Machine-learning estimates, not calculations

estimated r²SCAN+rVV10 run on cubic Co(111)/rhombohedral CrBr₃(0001) junction (remark: this method failed a lab check: work of separation) finished: ideal work of separation = 0.39 J/m²
estimated r²SCAN+rVV10 run on tetragonal Ti₄O₅(100)/tetragonal AgInTe₂(001) junction (remark: this method failed a lab check: work of separation) finished: ideal work of separation = 1.74 J/m²